Values estimated by a neural network (not first-principles results).

ML-r²SCAN run on CaGdGe₄ (space group C2/m, No. 12) finished: volume-specific absorption cross-section σ_abs/V of a small sphere in H₂O (700–1350 nm) = 4.64 μm²/μm³
ML-r2SCAN+rVV10 run on Se₄Sb₃S (space group Pm, No. 6) finished: C66 = 22.4 GPa
ML-r2SCAN+rVV10 run on BeO(101̄0) covered by Ru(0001) (remark: this method failed a lab check) finished: min(W_sep, 2γ_metal) = 0.93 J m⁻²
ML-r2SCAN+U run on NiAu₂N₂F₆ (space group P1̄, No. 2) finished: average phonon wavenumber = 323 cm⁻¹